Machine-learning estimates, not calculations

When the ZrSe₃(001) (P2₁/m)/Y₂O₃(110) (Ia3̄) interface is calculated with surrogate r2SCAN+rVV10, the W_sep is 0.5 J m⁻².